Estimated by a model fitted to DFT

## P-3m1 Ag2F(10-10) on Fdd2 PtF4(010)
ML-estimated r2SCAN+rVV10 results
remark: this method failed a lab check: work of separation
interface separation energy: 1.24 J m-2

## Fm-3m SrF2(111) on Fm-3m Li2Se(111)
ML-estimated r2SCAN+rVV10 results
interface separation energy: 0.98 J m-2

## rhombohedral BaTiO<sub>3</sub>(11-20)/tetragonal AgLaOS(001) junction
ML-estimated r2SCAN+rVV10 results
interface separation energy: 0.74 J m-2

## hexagonal TaB<sub>2</sub>(10-11)/1T-PdTe<sub>2</sub>(0001) junction
ML-estimated r2SCAN+rVV10 results
interface separation energy: 1.1 J m-2

## Mo(110)/Li<sub>2</sub>O(111) (antifluorite structure) interface
ML-estimated r2SCAN+rVV10 results
remark: this method failed a lab check: a work of adhesion's change between two substrates
work of interfacial separation per unit area: 0.81 J m-2

## bcc Cr(100)/tetragonal Zr<sub>2</sub>Ni(101) junction
ML-estimated r2SCAN+rVV10 results
interface separation energy: 2.98 J m-2

## SiC(110) (F-43m)/cubic CsF(100) junction
ML-estimated r2SCAN+rVV10 results
interface separation energy: 0.86 J m-2

## P63/mmc AuSn(0001) on P63mc CdSe(0001)A
ML-estimated r2SCAN+rVV10 results
remark: this method failed a lab check: work of separation
interface separation energy: 1.1 J m-2

## tetragonal NbAs(001)/tetragonal Mo<sub>3</sub>B<sub>2</sub>(201) junction
ML-estimated r2SCAN+rVV10 results
interface separation energy: 4.71 J m-2

## cubic Cu<sub>3</sub>TaS<sub>4</sub>(110)/tetragonal NiF<sub>2</sub>(100) junction
ML-estimated r2SCAN+rVV10 results
interface separation energy: 0.62 J m-2

## Pm-3m VIr3(110) on Cmcm HfGe2(021)
ML-estimated r2SCAN+rVV10 results
interface separation energy: 3.97 J m-2

## cubic Fe(100)/NaCl-type NaH(100) junction
ML-estimated r2SCAN+rVV10 results
remark: this method failed a lab check: work of separation
interface separation energy: 1.22 J m-2

## tetragonal TaP(001)/MAX-phase Zr<sub>2</sub>InN(0001) junction
ML-estimated r2SCAN+rVV10 results
interface separation energy: 4.45 J m-2

## β′-TaRu(110)/trigonal Ti<sub>3</sub>O(0001) junction
ML-estimated r2SCAN+rVV10 results
interface separation energy: 4.92 J m-2

## tetragonal Cu<sub>2</sub>ZnGeSe<sub>4</sub>(001)/tetragonal K<sub>2</sub>HgO<sub>2</sub>(001) junction
ML-estimated r2SCAN+rVV10 results
interface separation energy: 0.54 J m-2

## cubic LaCd(110)/bcc Na(110) junction
ML-estimated r2SCAN+rVV10 results
interface separation energy: 0.79 J m-2